Surrogate-model predictions for known or invented materials:

Calculations on InHfAu4 in C2/m, #12 with ML-r2SCAN yield a Poisson's ratio of 0.366.

Calculations on W6SiBi2 in C2/m with ML-r2SCAN yield a total DOS at the Fermi energy calculated with SOC of 0.510 per eV per atom.